HfTcFeSb [F-43m], Tc vacancy by ML-r2SCAN with HSE06 band edges (remark: further charges may be stable) => E(+/0) - E_VBM 0.44 eV
Gd₃ScO(110) surface [No. 221] by ML-r2SCAN+rVV10 => surface energy γ 1.24 J m-2